Output of a DFT surrogate for possibly hypothetical materials.

According to ML-HSE06+SOC, the junction between Hg0.4375Cd0.5625Te and Zn0.125Mg0.875S0.0625Te0.9375, pseudomorphic on CdTe(001) (remark: this method failed a lab check) has a CBO (Zn0.125Mg0.875S0.0625Te0.9375 relative to Hg0.4375Cd0.5625Te) of 1.3 eV.